a-Ge-Ta-O (cation ratio Ge:Ta = 92:8)
functional: ML-r2SCAN meta-GGA
remark: a learned potential made the glass
ΔEf: -2.19 eV/atom

amorphous tantalum silicon yttrium oxide (Ta0.5Si0.39Y0.11O2.195)
functional: ML-r2SCAN meta-GGA
remark: a learned potential made the glass
ΔEf: -3.03 eV/atom

a-Se-Si-As (21 at.% Si and 10 at.% As, balance Se)
functional: ML-r2SCAN+D3
remark: a learned potential made the glass
ΔEf: -0.26 eV/atom

a-S-Te-Ge-Si-Ga (26 at.% Te, 15 at.% Ge, 7 at.% Si and 5 at.% Ga, balance S)
functional: ML-r2SCAN+D3
remark: a learned potential made the glass
ΔEf: -0.27 eV/atom

amorphous silicon yttrium aluminum oxide (Si0.6Y0.3Al0.1O1.8)
functional: ML-r2SCAN meta-GGA
remark: a learned potential made the glass
ΔEf: -3.20 eV/atom

a-SiYLaON (19.5 at.% Si, 14.1 at.% Y, 4.6 at.% La, 51.3 at.% O and 10.5 at.% N)
functional: ML-r2SCAN meta-GGA
remark: a learned potential made the glass
ΔEf: -3.03 eV/atom

a-SiAlTaON (20.5 at.% Si, 8.4 at.% Al, 7.7 at.% Ta, 45.1 at.% O and 18.4 at.% N)
functional: ML-r2SCAN meta-GGA
remark: a learned potential made the glass
ΔEf: -2.32 eV/atom

a-Te-Ga-Sb-As (16 at.% Ga, 12 at.% Sb and 5 at.% As, balance Te)
functional: ML-r2SCAN+D3
remark: a learned potential made the glass
ΔEf: -0.08 eV/atom

a-S-Ge-Si-Sb (17 at.% Ge, 15 at.% Si and 9 at.% Sb, balance S)
functional: ML-r2SCAN+D3
remark: a learned potential made the glass
ΔEf: -0.40 eV/atom

a-SiTiAlON (32.3 at.% Si, 3 at.% Ti, 2.3 at.% Al, 39.3 at.% O and 23.1 at.% N)
functional: ML-r2SCAN meta-GGA
remark: a learned potential made the glass
ΔEf: -2.15 eV/atom

a-Te-Se-Ge-Sb (30 at.% Se, 20 at.% Ge and 15 at.% Sb, balance Te)
functional: ML-r2SCAN+D3
remark: a learned potential made the glass
ΔEf: -0.06 eV/atom

a-Si-Ta-Al-O (cation ratio Si:Ta:Al = 83:9:8)
functional: ML-r2SCAN meta-GGA
remark: a learned potential made the glass
ΔEf: -2.93 eV/atom

a-Se-Te (23 at.% Te, balance Se)
functional: ML-r2SCAN+D3
remark: a learned potential made the glass
ΔEf: 0.09 eV/atom

a-Se-Ge-As (36 at.% Ge and 26 at.% As, balance Se)
functional: ML-r2SCAN+D3
remark: a learned potential made the glass
ΔEf: -0.05 eV/atom

a-SiSrAlTiON (28.1 at.% Si, 5.7 at.% Sr, 2.3 at.% Al, 1.9 at.% Ti, 47.7 at.% O and 14.3 at.% N)
functional: ML-r2SCAN meta-GGA
remark: a learned potential made the glass
ΔEf: -2.53 eV/atom

amorphous Y-doped Al2O3 (8 cation % Y)
functional: ML-r2SCAN meta-GGA
remark: a learned potential made the glass
ΔEf: -3.17 eV/atom

amorphous As13Ge19Si29S35Te4
functional: ML-r2SCAN+D3
remark: a learned potential made the glass
ΔEf: -0.20 eV/atom

a-Te-Ge-As (32 at.% Ge and 13 at.% As, balance Te)
functional: ML-r2SCAN+D3
remark: a learned potential made the glass
ΔEf: 0.08 eV/atom

a-Se-S-Sb-Ga (10 at.% S, 7 at.% Sb and 6 at.% Ga, balance Se)
functional: ML-r2SCAN+D3
remark: a learned potential made the glass
ΔEf: -0.03 eV/atom

amorphous aluminum silicon scandium magnesium oxide (Al0.48Si0.26Sc0.15Mg0.11O1.575)
functional: ML-r2SCAN meta-GGA
remark: a learned potential made the glass
ΔEf: -3.14 eV/atom

amorphous Se76Sr13Al11 oxynitride with 32% N
functional: ML-r2SCAN meta-GGA
remark: a learned potential made the glass
ΔEf: -1.41 eV/atom

amorphous As47Mg36Sc17 oxide
functional: ML-r2SCAN meta-GGA
remark: a learned potential made the glass
ΔEf: -2.57 eV/atom

a-SiSrYON (25.9 at.% Si, 10.7 at.% Sr, 4.5 at.% Y, 37.6 at.% O and 21.2 at.% N)
functional: ML-r2SCAN meta-GGA
remark: a learned potential made the glass
ΔEf: -2.43 eV/atom

a-Se-Sb-Ge (15 at.% Sb and 13 at.% Ge, balance Se)
functional: ML-r2SCAN+D3
remark: a learned potential made the glass
ΔEf: -0.12 eV/atom